Formula & Symmetry & Case & Method & Remark & Result \\
\hline
ordered Hf₀.₅Ti₀.₅O₂ & P1̄, #2 & interstitial Na atom & an ML model of the study of a defect (r²SCAN, against HSE06's band edges, with one trapped carrier's self-interaction removed) & further charges may be stable & E_form (mid-gap Fermi level, growth conditions favoring the defect) 1.3 eV \\
GeInNaSTe₂ & P2₁/m, #11 & antisite In on the Ge sublattice, at the chemical potential limit most favorable to the defect & ML-r²SCAN with HSE06 band edges & further charges may be stable & defect formation energy E^f for a mid-gap Fermi level 0.6 eV \\
RbCs2BO3 & Pmmn & Rb on Cs's site, in the growth that favours it most & ML-r²SCAN with HSE06 band edges & further charges may be stable & defect formation energy E^f for a mid-gap Fermi level 0.0 eV \\
Sr3Ga3SbSi2O14 & P321 & interstitial H & an ML model of the study of a defect (r²SCAN, against HSE06's band edges, with one trapped carrier's self-interaction removed) & further charges may be stable & E_form (mid-gap Fermi level, growth conditions favoring the defect) 0.5 eV \\
P₂S₆Sr₂ & P2₁/c, #14 & substitutional N impurity at the S site, at the chemical potential limit most favorable to the defect & ML-r²SCAN with HSE06 band edges & further charges may be stable & defect formation energy E^f for a mid-gap Fermi level 1.6 eV \\
InNb₆O₂₅PrSr₇ & P4/nmm, #129 & substitutional Ca impurity at the Sr site, at the chemical potential limit most favorable to the defect & ML-r²SCAN with HSE06 band edges & further charges may be stable & defect formation energy E^f for a mid-gap Fermi level 0.2 eV \\
tellurium & R3̄, #148 & substitutional N impurity, at the chemical potential limit most favorable to the defect & ML-r²SCAN+rVV10 with HSE06 band edges & further charges may be stable & defect formation energy E^f for a mid-gap Fermi level 3.4 eV \\
Ba₃In₂O₆ & I4/mmm, #139 & substitutional P impurity at the O site, at the chemical potential limit most favorable to the defect & ML-r²SCAN with HSE06 band edges & further charges may be stable & defect formation energy E^f for a mid-gap Fermi level 3.1 eV \\
dodecacalcium hepta-aluminate & I4̄, #82 & interstitial Cu atom & an ML model of the study of a defect (r²SCAN, against HSE06's band edges) & further charges may be stable & E_form (mid-gap Fermi level, growth conditions favoring the defect) 1.3 eV \\
aluminium carbide & R3̄m, #166 & substitutional P impurity at the C site, at the chemical potential limit most favorable to the defect & ML-r²SCAN with HSE06 band edges & further charges may be stable & defect formation energy E^f for a mid-gap Fermi level 0.9 eV \\
Ba₂GaNbO₆ & Fm3̄m, #225 & substitutional Fe impurity at the Ga site, at the chemical potential limit most favorable to the defect & ML-r²SCAN with HSE06 band edges & further charges may be stable & defect formation energy E^f for a mid-gap Fermi level 0.1 eV \\
aluminium nitride & P6₃mc, #186 & substitutional Mg impurity at the Al site & an ML model of the study of a defect (r²SCAN, against HSE06's band edges) & further charges may be stable & E_form (mid-gap Fermi level, growth conditions favoring the defect) 0.5 eV \\
Cu₄P₁₀Sn & R3m, #160 & substitutional N impurity at the P site, at the chemical potential limit most favorable to the defect & ML-r²SCAN with HSE06 band edges & further charges may be stable & defect formation energy E^f for a mid-gap Fermi level 1.6 eV \\
BiRuSe & P2₁/c, #14 & substitutional F impurity at the Se site, at the chemical potential limit most favorable to the defect & ML-r²SCAN with HSE06 band edges & further charges may be stable & defect formation energy E^f for a mid-gap Fermi level 2.3 eV \\
Ba₂N₈Si₅ & Pmn2₁, #31 & interstitial H atom & an ML model of the study of a defect (r²SCAN, against HSE06's band edges) & further charges may be stable & E_form (mid-gap Fermi level, growth conditions favoring the defect) 1.3 eV \\
Li₄Te₄Th & P3̄m1, #164 & antisite Te on the Li sublattice, at the chemical potential limit most favorable to the defect & ML-r²SCAN+rVV10 with HSE06 band edges & further charges may be stable & defect formation energy E^f for a mid-gap Fermi level 1.7 eV \\